Surrogate-model predictions

Task: estimate the estimated r2SCAN+rVV10 result for an iron platinum (101)/titanium disilicide (111) [Fddd] stack.
Answer: separation work 3.19 J/m^2